formula; symmetry; functional; result
Al2 Ga2 Pd1; P4/mbm, No. 127; ML-r2SCAN; ε2 at 1.25 eV excluding the intraband (Drude) term 49.3
Ge4SnS6; Cc; ML-r2SCAN+rVV10 and r2SCAN; αh 1.63
tetragonal TiGa3(001) on a hexagonal WC(11-20) substrate; -; ML-r2SCAN+rVV10; contact potential difference (CPD) -0.49 eV
F1 In1 Se1; Pnnm, No. 58; ML-r2SCAN+rVV10; elastic tensor component C12 24 GPa
Co2 Cu15 Sr2; R-3m, No. 166; ML-r2SCAN; D_calc 7.78 g cm⁻³
CuAu6Ga2; Cmcm; ML-r2SCAN; Drude plasma energy (maximum over directions) 6.84 eV
Cu5 Rh1 Ti1; P4/mmm, No. 123; ML-r2SCAN; elastic tensor component C44 87.8 GPa
Ag1 Nb2 Zn7; P-4m2, No. 115; ML-r2SCAN; lowest plasmon energy ħω_pl 14.4 eV